Estimates from a network trained on simulations for possibly hypothetical materials (not simulated directly)

Rb2TlInFe3Cl14 in P21; ML-r2SCAN+U+rVV10 shifted to the HSE06 gap; direct absorption coefficient at 589 nm 0.0 per μm
Ba2ScInSe5 in Cmc21; ML-r2SCAN shifted to the HSE06 gap; direct absorption coefficient at 589 nm 0.1 per μm
Sr4TcN5 in I4; ML-r2SCAN shifted to the HSE06 gap; direct absorption coefficient at 589 nm 1.5 per μm
K3Np2PCl6F10 in R-3; ML-r2SCAN shifted to the HSE06 gap; direct absorption coefficient at 589 nm 0.0 per μm
Y2CuB4S10 in P21/c; ML-r2SCAN shifted to the HSE06 gap; direct absorption coefficient at 589 nm 6.3 per μm
CaSe3 in P-421m; ML-r2SCAN+rVV10 shifted to the HSE06 gap; direct absorption coefficient at 589 nm 0.7 per μm
C18H26Cl2O10P2 in P-1; ML-r2SCAN+rVV10 shifted to the HSE06 gap; direct absorption coefficient at 589 nm 0.0 per μm
CuInGa4Se8 in P-1; ML-r2SCAN+rVV10 shifted to the HSE06 gap; direct absorption coefficient at 589 nm 3.6 per μm